{"formula": "intermetallic MgCoCu", "sg": "Pm-3m", "case": "(110) surface plane", "xc": "ML-r2SCAN", "adsorption energy of O by r2SCAN [eV]": -1.37}
{"formula": "NaZn(SH)3·3H2O", "sg": "P-1", "xc": "ML-r²SCAN+rVV10", "mean electron mass [electron masses]": 0.46}
{"formula": "BaZr(VO4)2", "sg": "C2/m", "case": "(001) surface plane, from the bulk band edges", "xc": "ML-HSE06", "ionization potential [eV]": 6.19}
{"formula": "Si0.75Ge0.25/Si0.875Ge0.125 on Si0.25Ge0.75(001)", "xc": "ML-HSE06 + SOC", "remark": "this method failed a lab check", "electron barrier from the first layer into the second [eV]": -0.11}
{"formula": "YCrMnO5", "sg": "Pbam", "xc": "ML-r²SCAN+U", "estimated band gap [eV]": 0.69}
{"formula": "Mg3Sc3Nb3S13O2", "sg": "C2221", "xc": "ML-r2SCAN", "electronic permittivity": 7.33}
{"formula": "wadeite-type Rb2TiSi3O9", "xc": "ML-r2SCAN", "mean lattice thermal conductivity with one isotope of each element at 300 K by the Boltzmann equation in r2SCAN [W/(m K)]": 2.61}
{"formula": "Sc18SCr2O36", "sg": "R-3m", "case": "(21-34) surface", "xc": "ML-r2SCAN", "ionization potential [eV]": 5.83}
{"formula": "Sr3Ti4Nb2Ga2O14", "sg": "P-3m1", "xc": "ML-r2SCAN", "remark": "without LO-TO splitting", "top optical phonon [cm⁻¹]": 795}
{"formula": "AuLaSe2 (gold lanthanum selenide)", "sg": "R-3m", "xc": "ML-r²SCAN+rVV10", "shear modulus [GPa]": 7.4}
{"formula": "LiRaPO4", "sg": "P31c", "xc": "ML-r²SCAN+rVV10", "estimated band gap [eV]": 5.10}
{"formula": "SrReO2N", "sg": "P-1", "case": "(11-1) surface", "xc": "ML-r²SCAN+rVV10", "surface energy [J/m²]": 1.37}